AlSi₈As [Pmn2₁, no. 31] was studied in ML-r²SCAN+rVV10, where its isotropic average of the lattice thermal conductivity tensor at 300 K without isotopic disorder (phonon Boltzmann equation, r2SCAN meta-GGA) equals 55 W/m·K.

Within ML-r2SCAN, Ca₂Si₇O₁₆ [R-3, no. 148] (300 K) is found to have an isotopically pure lattice thermal conductivity of 6.4 W/m·K.

Within ML-r2SCAN, cubic spinel CaFe₂O₄ (300 K) is found to have an isotopically pure lattice thermal conductivity of 6.8 W/m·K.

LiMgInSe3 [C2221] (temperature: 300) was studied in ML-r2SCAN, where its isotropic average of the lattice thermal conductivity tensor at 300 K without isotopic disorder (phonon Boltzmann equation, r2SCAN meta-GGA) equals 6.3 W/m·K.

Within ML-r2SCAN, Cs₅BaTaP₄ [Cc, no. 9] is found to have an isotropic average of the lattice thermal conductivity tensor at 300 K without isotopic disorder (phonon Boltzmann equation, r2SCAN meta-GGA) of 0.35 W/m·K.

Within ML-r2SCAN, CdRu₂O₄ [Fd-3m, no. 227] (temperature: 300) is found to have an isotropic average of the lattice thermal conductivity tensor at 300 K without isotopic disorder (phonon Boltzmann equation, r2SCAN meta-GGA) of 16.5 W/m·K.

Within ML-r²SCAN+rVV10, LiHg₂AlS₄ [I-4, no. 82] is found to have an isotropic average of the lattice thermal conductivity tensor at 300 K without isotopic disorder (phonon Boltzmann equation, r2SCAN meta-GGA) of 0.84 W/m·K.

TaMoAsO₆ [P-3, no. 147] (300 K) was studied in ML-r²SCAN+U, where its isotopically pure lattice thermal conductivity equals 5.2 W/m·K.

Within ML-r²SCAN+U, AgCuCoF₆ [C2/c, no. 15] (300 K) is found to have an isotopically pure lattice thermal conductivity of 1.43 W/m·K.

Within ML-r2SCAN, Hf4O5N2 [I4cm] (at 300 K) is found to have an isotopically pure lattice thermal conductivity of 6.9 W/m·K.

RbGdCdTe₃ [Cmcm, no. 63] (300 K) was studied in ML-r²SCAN+rVV10, where its isotopically pure lattice thermal conductivity equals 0.96 W/m·K.

K3ScCl6 [P21/c] (at 300 K) was studied in ML-r²SCAN+rVV10, where its isotopically pure lattice thermal conductivity equals 0.47 W/m·K.